Learned estimates of DFT results for known or invented materials (not calculations)

We ran an ML model of the study of a defect (r2SCAN, against HSE06's band edges) on aluminum on the germanium site (Al(Ge)) in Ge3Si13 (P1) (remark: further charges may be stable) and found that its defect formation energy E_f (E_F at midgap, most favorable chemical potentials) is 0.5 eV.

When Sc on Zr's site in ZrAs2O7 (C2/c) is calculated with an ML model of the study of a defect (r2SCAN, against HSE06's band edges, with one trapped carrier's self-interaction removed) (remark: further charges may be stable), the defect formation energy E_f (E_F at midgap, most favorable chemical potentials) is 0.5 eV.

When NaBe2Tl6Sn2F19 (P21/m) (calculated at 300 K) is calculated with ML-r2SCAN, the lattice thermal conductivity without isotope scattering is 0.4 W/mK.

When titanium nitride (100) covered by Ta2Se3(10-1) is calculated with ML-r2SCAN+rVV10 (remark: this method failed a lab check), the W_sep is 0.8 J/m2.

We ran ML-r2SCAN+rVV10 on amorphous Ge25S57Te18 (remark: a learned potential made the glass) and found that its elastic modulus (E) is 15 GPa.

We ran ML-r2SCAN on amorphous Al67C33 oxide (remark: a learned potential made the glass) and found that its low-frequency dielectric constant is 7.0.

When Pm-3m RbCaF3(110) on F-43m InP(110) is calculated with ML-r2SCAN+rVV10 with HSE06 band edges, the ΔE_v (RbCaF3 relative to InP) is -5.2 eV.

We ran ML-r2SCAN on the (010) face of thulium titanium carbide TmTi31C32 (Cm) and found that its vacuum work function is 4.2 eV.

When the (110) surface of MgIrSn (F-43m) is calculated with ML-r2SCAN, the surface formation energy is 1.2 J/m2.

When the vanadium nitride V8N (P42/mnm) is calculated with ML-r2SCAN, the predicted band gap is 0.0 eV.

When SrGeO3/K0.5Na0.5TaO3 on SrTiO3(001) is calculated with an ML model of a dielectric-dependent hybrid + SOC (remark: this method failed a lab check), the ΔE_c (K0.5Na0.5TaO3 relative to SrGeO3) is 1.5 eV.

We ran ML-HSE06 + SOC on Si0.84375Ge0.15625/Si0.96875Ge0.03125 on Si0.03125Ge0.96875(110) (remark: this method failed a lab check) and found that its ΔE_v (Si0.84375Ge0.15625 relative to Si0.96875Ge0.03125) is 0.1 eV.

We ran ML-r2SCAN+rVV10 on Bi12As2P4Pb2S7 (Pmm2) and found that its predicted band gap is 0.0 eV.

When Ge/Si0.84375Ge0.15625 on Si0.71875Ge0.28125(001) is calculated with ML-HSE06 + SOC (remark: this method failed a lab check), the ΔE_c (Si0.84375Ge0.15625 relative to Ge) is -0.4 eV.

When Ca12H14AgMo4O5 (C2) is calculated with ML-HSE06, the electronic part of the relative permittivity (ε_el) is 5.9.

We ran ML-r2SCAN+rVV10 with HSE06 band edges on the neodymium oxysulfide (01-11)/barium sulfide (100) interface (remark: 4f levels left out) and found that its ΔE_v (Nd2O2S relative to BaS) is -0.3 eV.

We ran ML-r2SCAN on La2CoAgC (P4/mmm) and found that its direction-averaged coefficient of linear thermal expansion (CLTE) at 300 K is 9 10⁻⁶/K.

When calcium titanate (010) covered by nickel germanide (001) is calculated with ML-r2SCAN+rVV10 (remark: this method failed a lab check), the W_sep is 1.2 J/m2.

When AlPO4(010) (Cm) (from the bulk band edges) is calculated with ML-HSE06, the valence band maximum below the vacuum level is 9.9 eV.

When 6H-SiC(0001) with a CoZn13 overlayer is calculated with ML-r2SCAN, the interfacial energy per unit area (γ_int) is 1.7 J/m2.

When the (11-20) surface of InPt3Zr3 (R-3) is calculated with ML-r2SCAN, the vacuum work function is 3.9 eV.

When Ca2ZnNi (Amm2) is calculated with ML-r2SCAN, the formation energy from the elements is -0.1 eV/atom.

We ran ML-HSE06 on CaGeS2 (P21/m) and found that its predicted band gap is 1.4 eV.

When C11H13NO4 (P-1) is calculated with ML-r2SCAN, the direction-averaged coefficient of linear thermal expansion (CLTE) at 300 K is 22 10⁻⁶/K.

We ran ML-r2SCAN+rVV10 with HSE06 band edges on a TmTl(100) contact on BST50(110) [perovskite (100)] (remark: this method failed a lab check; 4f levels left out) and found that its electron barrier height is 0.0 eV.

When Zr69Mo15N11Cu5 glass is calculated with ML-r2SCAN (remark: a learned potential made the glass), the ρ is 7.0 g/cc.

When V on In's site in InP (P63mc) is calculated with ML-HSE06 (remark: further charges may be stable), the (0/−) defect level above the top of the valence band is 1.4 eV.

We ran ML-r2SCAN+D4 on the (10-1) surface of Cd7Te6S (C2/c) and found that its valence band maximum below the vacuum level is 5.6 eV.

We ran ML-HSE06 on the calcium hafnium hydride Ca2HfH8 (Imm2) and found that its predicted band gap is 3.1 eV.

We ran ML-r2SCAN on intermetallic Sc3Ru2 (P4/mmm) and found that its predicted band gap is 0.0 eV.

When Ca15GeSb6Te3Se4 (P-1) is calculated with ML-r2SCAN+rVV10 (remark: without LO-TO splitting), the highest optical phonon frequency at Γ is 235 cm⁻¹.

When the ruthenium iodide RuI2 (P-3m1) is calculated with ML-HSE06, on the structure from r2SCAN+rVV10, the electronic contribution to the relative permittivity at the HSE06 level is 7.4.